ML estimates for possibly hypothetical materials (not calculations).

triclinic Zn10Cd8Te7Se11 (P-1) was studied in ML-HSE06+D3, where its E_form equals -0.65 eV/atom. Within ML-HSE06, hexagonal Ti3Ga2Sn2GeAu (P63/mmc) is found to have an estimated bandgap energy of 0.00 eV. Within ML-r2SCAN, MnS2 (Pnnm) is found to have a resistivity ρ at 300 K of 52 μΩ cm. CaRu4P12 skutterudite(321) was studied in ML-r2SCAN, where its work function φ equals 4.57 eV. Within ML-r²SCAN with HSE06 band edges, GaN(000-1) covered by Gd3Si5 (remark: this method failed a lab check; 4f levels left out) is found to have an E_c − E_F at the interface of 0.26 eV. GaN(10-10) covered by PdTe was studied in ML-r2SCAN, where its energy per unit interface area equals 1.53 J m⁻². The hydrogen interstitial in orthorhombic Ge2SeS3 (Cmc21) was studied in ML-r²SCAN+rVV10 with HSE06 band edges (remark: further charges may be stable), where its charge-state transition level (+1/0) referenced to the VBM equals 1.69 eV. amorphous Co87Zn7B6 oxide was studied in ML-r2SCAN (remark: a learned potential made the glass), where its static dielectric constant equals 13.0. Within ML-r²SCAN+rVV10 with HSE06 band edges, Sn on In's site in InAl4Sb5 (Imm2) (remark: further charges may be stable) is found to have a charge-state transition level (+1/0) referenced to the VBM of 1.21 eV. Within ML-r²SCAN+rVV10, amorphous 65.3Al2O3–21.5HfO2–13.2TiO2 (mol%) (remark: a learned potential made the glass) is found to have a formation energy of -3.31 eV/atom. hexagonal Y2AlN(10-10) (P63/mmc) was studied in ML-r2SCAN, where its work function φ equals 2.82 eV. Within ML-r²SCAN+rVV10, amorphous Hf0.45Al0.29Si0.16Zr0.1O1.372N0.322 (remark: a learned potential made the glass) is found to have a mass density (ρ) of 6.58 g/cc.